A machine-learned model estimated all of the following values to approximate the stated functional; they are not calculations or measurements. Some random noise has been added.

The surrogate HSE functional places the Eb for neutral pair from neutral constituents (> 0 is attractive) for the Pt_i–Y_Ge center in zinc blende GeSi (#216, ordered alloy structure) at 3.19 eV.
Checked the surrogate r²SCAN+rVV10 interfacial work of separation for Ag(001) on SnO₂(101) (rutile structure) with 11.7 atoms/nm² of titanium trapped beneath the film (remark: this method failed a lab check: a work of adhesion's change between two substrates) and got 2.0 J m⁻².
Evaluating the binding energy (positive if they attract) (between neutral defects) for a tantalum–chromium defect pair (Ta_Ge–Crᵢ) in germanium with surrogate HSE gives 2.0 eV.
System: the Mo-H pair (Mo_i–H_i) in zinc-blende aluminum arsenide; functional: surrogate HSE; binding energy Eb (neutral pair from neutral constituents, positive = bound): 1.6 eV.
If surrogate HSE is used for the As3PV complex in diamond cubic Si (Fd-3m) (remark: all defects neutral), the resulting total binding energy is 7.25 eV.
For the work of separation of Cu(111) deposited over 6.4e14 atoms/cm² of hydrogen on LiTaO₃(101̄0) (lithium niobate structure) (remark: not checked against measurements), surrogate r²SCAN yields 0.29 J m⁻².
The value we adopt for the surrogate HSE complex binding energy (positive = bound) for neutral defects of the C_Ge-Pt_Si complex in zinc-blende SiGe (an ordered alloy) is 0.5 eV.
For the binding energy of the complex (neutral pair from neutral constituents, isolated defects minus complex) of the ruthenium–ruthenium complex (Ru(i)–Ru(Sn)) in rutile SnO2, surrogate HSE yields 3.0 eV.
Density functional theory with surrogate r²SCAN puts the work of separation after relaxation for an interface holding carbon at 7.2 atoms per nm² between Bi(0001) and MoN-terminated MoN(112̄0) (δ-MoN structure) (remark: not checked against measurements) at about 0.3 J m⁻².
